F15OSn6Ta (space group Cc, no. 9) / ML-r²SCAN shifted to the HSE06 gap / 589 nm birefringence: 0.051
CaO4Ti2 (space group P21/m, no. 11) / ML-r²SCAN+U shifted to the HSE06 gap / 589 nm birefringence: 0.39